Machine-learning estimates for real and hypothetical materials (not calculations).

compound & symmetry & theory & elastic constant C66 [GPa] \\
\hline
MgIn2Se4 & I-42m & ML-r2SCAN+rVV10 & 28.9 \\
Li-Mg-Cu-Al compound LiMgCuAl & No. 8 & ML-r2SCAN & 48.8 \\